ML-r2SCAN on a learned potential's paths gives O migration by the vacancy mechanism in Ni4Ta2O9 (P-3c1) (charge: -2, path: the easiest) an activation energy for migration of 1.20 eV. an ML model of the study of a defect (r2SCAN, against HSE06's band edges) predicts that Co_Ga in delta-Ga2O3 (remark: further charges may be stable) has a defect formation energy (DFE) with EF at the center of the band gap, under defect-favoring growth conditions of 0.45 eV.